SiO2/HfO2 (amorphous, oxide dipole layer with Pm/La = 75/25) | ML-DFT-r2SCAN (remark: a learned potential made the glass; this method failed a lab check; the HfO2 is largely crystalline) | ΔVth -0.58 V
SiO2/HfO2 (amorphous, oxide dipole layer with Ge/Y = 50/50) | ML-DFT-r2SCAN (remark: a learned potential made the glass; this method failed a lab check; the HfO2 is largely crystalline) | ΔVth -0.19 V
SiO2/HfO2 (amorphous, oxide dipole layer with Ta/Sc = 50/50) | ML-DFT-r2SCAN (remark: a learned potential made the glass; this method failed a lab check; the HfO2 is largely crystalline) | ΔVth -0.10 V
a-SiO2/a-HfO2 (oxide layer: 50% Ta + 50% Y, 3.6×10¹⁴ cations/cm²) | ML-DFT-r2SCAN (remark: a learned potential made the glass; this method failed a lab check; the HfO2 is largely crystalline) | ΔVth -0.19 V
amorphous SiO2/HfO2 with an oxide layer of Sn, at 3.6×10¹⁴ cations/cm² | ML-DFT-r2SCAN (remark: a learned potential made the glass; this method failed a lab check; the HfO2 is largely crystalline) | ΔVth -0.02 V
SiO2/HfO2 (amorphous, oxide dipole layer with V/In = 75/25) | ML-DFT-r2SCAN (remark: a learned potential made the glass; this method failed a lab check; the HfO2 is largely crystalline) | ΔVth -0.18 V
amorphous SiO2/HfO2 with an oxide layer of 75% Li and 25% Sc | ML-DFT-r2SCAN (remark: a learned potential made the glass; this method failed a lab check; the HfO2 is largely crystalline) | ΔVth -0.72 V
SiO2/HfO2 (amorphous, oxide dipole layer with Eu/La = 75/25) | ML-DFT-r2SCAN (remark: a learned potential made the glass; this method failed a lab check; the HfO2 is largely crystalline) | ΔVth -0.46 V